Q: What does ML-r2SCAN+rVV10 give for the orthorhombic perovskite-structured SrSnO3 (001)–Ru (0001) interface (remark: this method failed a lab check)?
A: The wetting angle is 109 °.